Within ML-r²SCAN with HSE06 band edges, NbCrN on Si (110), with Ge segregation (remark: this method failed a lab check) is found to have an n-SBH of 0.44 eV.
Within ML-r²SCAN with HSE06 band edges, CrB on InP(001) (remark: this method failed a lab check) is found to have an n-SBH of 0.32 eV.
Within ML-r²SCAN with HSE06 band edges, TiCu<sub>2</sub>Al on Ga<sub>2</sub>AsSb (001) (remark: this method failed a lab check) is found to have an n-SBH of -0.05 eV.
Pd<sub>2</sub>Ga on GaN (0001) was studied in ML-r²SCAN with HSE06 band edges (remark: this method failed a lab check), where its n-SBH equals 1.10 eV.
La5Si3 on InGaAs2(001) was studied in ML-r²SCAN with HSE06 band edges (remark: this method failed a lab check), where its n-SBH equals -0.37 eV.
TiNi2Ga on ZnO(0001) was studied in ML-r²SCAN with HSE06 band edges (remark: this method failed a lab check), where its n-SBH equals -0.83 eV.
Within ML-r²SCAN with HSE06 band edges, Hf<sub>4</sub>CuSi<sub>4</sub> on diamond (110) (remark: this method failed a lab check) is found to have an n-SBH of 4.32 eV.
LaRu<sub>2</sub> on β-Ga<sub>2</sub>O<sub>3</sub> (001) was studied in ML-r²SCAN with HSE06 band edges (remark: this method failed a lab check), where its n-SBH equals 0.01 eV.
Within ML-r²SCAN with HSE06 band edges, Pd<sub>3</sub>Pb on InGaP<sub>2</sub> (001) (remark: this method failed a lab check) is found to have an n-SBH of 0.93 eV.
ZrBi on 4H-SiC (000-1) was studied in ML-r²SCAN with HSE06 band edges (remark: this method failed a lab check), where its n-SBH equals 1.48 eV.
VPt on ZnO (10-10) was studied in ML-r²SCAN with HSE06 band edges (remark: this method failed a lab check), where its n-SBH equals -0.13 eV.
NiB on InGaAs<sub>2</sub> (110) was studied in ML-r²SCAN with HSE06 band edges (remark: this method failed a lab check), where its n-SBH equals -0.14 eV.
Y<sub>2</sub>In on Ga<sub>2</sub>AsSb (001) was studied in ML-r²SCAN with HSE06 band edges (remark: this method failed a lab check), where its n-SBH equals -0.19 eV.
Ti<sub>2</sub>Ga on GaN (000-1) was studied in ML-r²SCAN with HSE06 band edges (remark: this method failed a lab check), where its n-SBH equals 0.61 eV.
RuAl on AlN (000-1) was studied in ML-r²SCAN with HSE06 band edges (remark: this method failed a lab check), where its n-SBH equals 2.84 eV.
Within ML-r²SCAN with HSE06 band edges, TaN on SiGe (110) (remark: this method failed a lab check) is found to have an n-SBH of 0.77 eV.